Approximate values: calculated results with some random noise added.

Approximate r2SCAN with HSE06 band edges | Si(110) with a TiAl overlayer (remark: this method failed its lab check) | Schottky barrier Φp | 0.9 eV
Using approximate r2SCAN+rVV10 with HSE06 band edges, we find that the Schottky barrier Φp for orthorhombic Ba3P4(100) with a cubic Cu3Au(110) overlayer (remark: this method failed a lab check: a barrier's change between two metals on one substrate) is about 0.52 eV.
In the case of Ge(001) with a TiRh3 overlayer (remark: this method failed its lab check), the Schottky barrier Φp from approximate r2SCAN with HSE06 band edges is 0.0 eV.
In approximate r2SCAN with HSE06 band edges, the Schottky barrier Φp associated with AlN(0001) with a NbSn2 overlayer (remark: this method failed its lab check) is about 3.6 eV.
System: zinc-blende BN(110) with an orthorhombic Ti3B4(001) overlayer (remark: this method failed a lab check: a barrier's change between two metals on one substrate); functional: approximate r2SCAN+rVV10 with HSE06 band edges; Schottky barrier Φp: 2.98 eV.
Evaluating the Schottky barrier Φp for orthorhombic Ag2O3(010) with an orthorhombic Cr3C2(001) overlayer (remark: this method failed a lab check: a barrier's change between two metals on one substrate) with approximate r2SCAN+rVV10 with HSE06 band edges gives about 1.49 eV.
The Schottky barrier Φp for 6H-SiC(0001) with a WIr3 overlayer (remark: this method failed its lab check), according to approximate r2SCAN with HSE06 band edges, is 1.6 eV.
The approximate r2SCAN with HSE06 band edges value of the Schottky barrier Φp for InGaP2(110) with a Rh2Si overlayer (remark: this method failed a lab check: a barrier's change between two contacts on one III–V crystal; this method failed a lab check: a barrier's change between two nitrides or other such compounds on Si or Ge) is 1.38 eV.
Approximate r2SCAN with HSE06 band edges | 6H-SiC(0001) with a NbB overlayer (remark: this method failed its lab check) | Schottky barrier Φp | 2.06 eV
Within approximate r2SCAN+rVV10 with HSE06 band edges, the Schottky barrier Φp for monoclinic Ba2TiO4(010) with a tetragonal WSi2(101) overlayer (remark: this method failed a lab check: a barrier's change between two metals on one substrate) comes to about 2.41 eV.
